Approximate values from a learned model for real and hypothetical materials:

When Br1 Cl1 O2 Y2 (space group Pc, no. 7) is calculated with ML-HSE06, the reflectance below the gap is 0.097.

When Ag2 In1 Sr6 (space group Fmmm, no. 69) is calculated with ML-r2SCAN, the elastic constant (C66) is 13.2 GPa.

We ran ML-r2SCAN on Bi1 Cu3 O6 Sc1 Y1 (space group R3m, no. 160) and found that its volume is 14.7 Å³/atom.

We ran ML-r2SCAN with spin–orbit coupling on TlV2In2Cl7 (space group C2/m) and found that its valence spin splitting is 0.00 meV.